Compound, Space group, Method, Predicted band gap [eV]
K₃Ni₂IO₉, P6₃/mmc, ML-r2SCAN+U, 1.9
Bi₃Pd₂AuIn₃, P6̄2m, ML-r2SCAN, 0.0
TaZn₁₅Ni₇Ir₆Pt₂, P4mm, ML-r2SCAN, 0.0
Sr₂LaTlFe₃Br₁₄, I4/mmm, ML-r2SCAN+rVV10, 1.1